All results below come from a machine-learned surrogate that estimates what the named method would give; none is a calculation or measurement. Some random noise has been added.

With exchange and correlation described by estimated r2SCAN+rVV10, the relaxed separation work for the Cu(111)/MnP-type NiSi(011) boundary decorated with 2/3 ML of S (remark: this method has passed no lab check, and failed one on pairs that react) is 1.4 J/m².
Property: work of adhesion (energy per area to part the interface into relaxed surfaces, leaving the impurity where the energy is lower); system: an interface holding 0.75 ML of P between Ag(001) and rock salt-type SrO(001) (remark: not checked against measurements); estimated r2SCAN value: 0.4 J/m2.
The estimated r2SCAN functional places the relaxed separation energy per unit area for C49-type TiSi2(010) coated with Sn(100), with F impurities at 4.0e14 cm⁻² at the boundary (remark: not checked against measurements) at 0.7 J/m².
The table lists the estimated r2SCAN relaxed work of separation (impurity left on the energetically preferred surface) for a layer of Pt(001) on a substrate of delafossite-type PtCoO2(01-12) with 0.33 ML of Ti sandwiched between them (remark: not checked against measurements) as 2.0 J/m2.
The estimated r2SCAN relaxed work of separation for the CuAu(101)/TaC(001) (rock salt structure) boundary decorated with P at 1/4 monolayer coverage (remark: not checked against measurements) is 0.86 J/m².
For Pt(111) deposited over Ti impurities at 1.2e15 cm⁻² on AlF3(01-12) (rhombohedral trifluoride structure) (remark: this method failed a lab check: a work of adhesion's change between two substrates), the relaxed separation work expected from estimated r2SCAN+rVV10 is 0.83 J/m2.
Modelling Bi(0001) on MoSi2(110) (molybdenum disilicide structure) with 2.4 Cl atoms per square nanometre where the two meet (remark: this method has passed no lab check, and failed one on pairs that react) with estimated r2SCAN+rVV10, one finds that the relaxed interfacial work of separation is 0.6 J/m².
If estimated r2SCAN+rVV10 is used for baddeleyite-type HfO2(-111) covered first with S at 10.3 atoms per nm² and then with Au(001) (remark: this method failed a lab check: a work of adhesion's change between two substrates), the resulting relaxed work of separation (impurity left on the energetically preferred surface) is 0.65 J/m².
Density functional theory with estimated r2SCAN puts the relaxed work of separation (impurity left on the energetically preferred surface) for the NiAl(110)-on-rhombohedral oxyfluoride-type YOF(0001) interface carrying a sheet density of 4.0e14 Cr atoms per cm² (remark: not checked against measurements) at 0.61 J/m².
The relaxed work of separation (impurity left on the energetically preferred surface) that estimated r2SCAN+rVV10 assigns to baryte-type BaSO4(100) covered first with F impurities at 1.0e15 cm⁻² and then with Ru(0001) (remark: this method failed a lab check: a work of adhesion's change between two substrates) is 1.0 J/m².
Method: estimated r2SCAN+rVV10; property: relaxed interfacial work of separation; structure: rock salt-type VC(001) coated with In(101), with 1.4e15 F atoms per square centimetre at the boundary (remark: this method has passed no lab check, and failed one on pairs that react); value: 1.1 J/m2.
For an interface holding an amount of Cl equivalent to 0.83 ML between CuAu(101) and Ni2Si(210) (Co2Si structure) (remark: this method has passed no lab check, and failed one on pairs that react), estimated r2SCAN+rVV10 gives the impurity-modified work of separation as about 1.6 J/m².
For Ir(111) on Ti-ended 211 MAX-type Ti2AlN(0001) with 9.3 P atoms per square nanometre where the two meet (remark: this method has passed no lab check, and failed one on pairs that react), estimated r2SCAN+rVV10 gives the interfacial work of separation (both surfaces relaxed, impurity retained by the one that binds it more strongly) as about 3.16 J/m2.
Q: What is the estimated r2SCAN+rVV10 relaxed separation work for the Os(0001)/C-ended tungsten carbide-type WC(0001) interface after the addition of 9.1e14 P atoms per square centimetre (remark: this method has passed no lab check, and failed one on pairs that react)? A: 2.69 J/m2.
In the estimated r2SCAN+rVV10 description of the Sr(001)/CrB-type YSi(010) boundary decorated with 2.38 ML of B (remark: this method has passed no lab check, and failed one on pairs that react), the relaxed interfacial work of separation is about 1.56 J/m2.
Next is Ag(111)/sinoite-type Si2N2O(010) with O at 0.92 monolayer coverage between film and substrate (remark: not checked against measurements), where estimated r2SCAN puts the relaxed interfacial work of separation at 1.71 J/m².
The value we adopt for the estimated r2SCAN+rVV10 work of separation of Nb(110) bonded to ZrO2(210) (polar orthorhombic hafnia structure) with H impurities at 3.4e14 cm⁻² in between (remark: this method failed a lab check: a work of adhesion's change between two substrates) is about 1.49 J/m².
If you need the relaxed separation work (lower of the values for leaving the impurity on the film or on the substrate) for W2C(111) (ζ-Fe2N structure) covered first with Cl at an areal density of 12.2 nm^-2 and then with Au(111) (remark: this method has passed no lab check, and failed one on pairs that react), estimated r2SCAN+rVV10 gives 0.6 J/m².
